Estimates, from a fitted model

Columns: ML-estimated elastic constant C33 [GPa]; ML-estimated bulk modulus [GPa]
RbNiI3 (P63/mmc) is 35.6 15.6